Surrogate-model predictions

β-Mo₂N(101)/tetragonal NbAs(001) interface
functional: estimated r²SCAN+rVV10
ideal work of separation: 4.73 J/m2